{"formula": "NiV5(AsO4)6", "sg": "P1", "xc": "ML-r²SCAN+U shifted to the HSE06 gap", "birefringence at 589 nm": 0.33}
{"formula": "CsTlTcCl₆", "sg": "P3̄1c, No. 163", "xc": "ML-r²SCAN+rVV10 shifted to the HSE06 gap", "onset of direct absorption at 1 per μm [eV]": 2.93}
{"formula": "strontium pyrotantalate (Sr₂Ta₂O₇)", "sg": "Imma, No. 74", "xc": "ML-HSE06, of the electrons alone, at long wavelengths", "refractive index": 2.00}
{"formula": "Zr(NH3)F4", "sg": "P-1", "xc": "ML-r²SCAN+rVV10", "vibrational free energy (200 K) [meV/atom]": 144.2}
{"formula": "YIn₁₇Al₆O₃₆", "sg": "P1, No. 1", "xc": "ML-DFT (r2SCAN)", "estimated least direct gap [eV]": 2.43}
{"formula": "Y2PtZn", "sg": "P21/m", "xc": "ML-DFT (r2SCAN)", "interband ε2 (0.5 eV)": 78}
{"formula": "Hf2Zn2Ag7W", "sg": "P21/m", "xc": "ML-DFT (r2SCAN)", "interband ε2 (1 eV)": 43.5}
{"formula": "Sr₃Ca₆Sc₂Sb₅N₅", "sg": "R3, No. 146", "xc": "ML-r²SCAN+rVV10", "reflectance (633 nm) [%]": 23.2}
{"formula": "Al₂O₂Se", "sg": "P6₃/mmc, No. 194", "xc": "ML-r²SCAN shifted to the HSE06 gap", "onset of direct absorption at 1 per μm [eV]": 4.05}
{"formula": "CuIn₄Sn₄", "sg": "I4/mmm, No. 139", "xc": "ML-DFT (r2SCAN)", "Poisson ratio": 0.440}
{"formula": "barium orthoplumbate (Ba₂PbO₄)", "sg": "I4/mmm, No. 139", "xc": "ML-hybrid DFT (HSE06)", "density [g/cm³]": 7.30}
{"formula": "C5H8N2O4S", "sg": "P21/c", "xc": "ML-r²SCAN+rVV10 shifted to the HSE06 gap", "estimated onset above band gap [eV]": 0.047}